Estimated by a model fitted to DFT

Task: estimate the estimated r²SCAN+rVV10 result for FeB-type ZrGe(010) with a body-centered cubic V(110) overlayer.
Answer: work of separation 3.8 J/m²

Q: What does estimated r²SCAN+rVV10 give for cubic LaTe(100) with a cubic AuZn(111) overlayer?
A: The work of separation is 1.5 J/m².

Task: estimate the estimated r²SCAN+rVV10 result for chalcopyrite AgAlTe₂(101) with a cubic Na₂Se(110) overlayer.
Answer: work of separation 0.6 J/m²

Task: estimate the estimated r²SCAN+rVV10 result for Pm-3m BaNbO3(100) on Fm-3m CsF(100) (remark: this method failed a lab check: work of separation).
Answer: work of separation 1.7 J/m²

Task: estimate the estimated r²SCAN+rVV10 result for orthorhombic BiInO₃(010) with a NaCl-type ThSe(100) overlayer (remark: this method failed a lab check: work of separation).
Answer: work of separation 2.9 J/m²

Task: estimate the estimated r²SCAN+rVV10 result for tetragonal Ga₂AsP(001) [zincblende (100)] with a tetragonal ZrSiSe(001) overlayer (remark: this method failed a lab check: work of separation).
Answer: work of separation 0.3 J/m²

Task: estimate the estimated r²SCAN+rVV10 result for Cmcm SrSn(010) on Fd-3m Ge(111) (remark: this method failed a lab check: work of separation).
Answer: work of separation 1.3 J/m²

Q: What does estimated r²SCAN+rVV10 give for rhombohedral CrBr₃(0001) with a rhombohedral La₄Ti₃O₁₂(01-12) overlayer?
A: The work of separation is 0.4 J/m².

Task: estimate the estimated r²SCAN+rVV10 result for tetragonal ZrH₂(112) with an orthorhombic TiSi(210) overlayer.
Answer: work of separation 2.4 J/m²

Task: estimate the estimated r²SCAN+rVV10 result for P-6m2 ZrTe(11-20) on Pm-3m ScPt(110).
Answer: work of separation 1.8 J/m²

Q: What does estimated r²SCAN+rVV10 give for orthorhombic Ba₂ZnSb₂(010) with a L12 ThRh₃(110) overlayer (remark: this method failed a lab check: work of separation)?
A: The work of separation is 2.1 J/m².

Q: What does estimated r²SCAN+rVV10 give for Pm-3m Ni3Ge(110) on Pbcn V2C(110)?
A: The work of separation is 5.7 J/m².